Surrogate-model predictions for known or invented materials (not calculations)

Within ML-r2SCAN meta-GGA, As2MnZr [P-3m1] is found to have a bulk modulus B_0 of 92 GPa.